Values estimated by a neural network for known or invented materials (not first-principles results):

According to ML-r2SCAN, Hf2V3P2 (C2/m) has a plasma frequency of 2.88 eV.